Surrogate-model predictions

We ran ML-estimated r2SCAN+rVV10 on the V₂AlC(0001)/LaPb₃(110) interface and found that its work of separation is 2.75 J/m².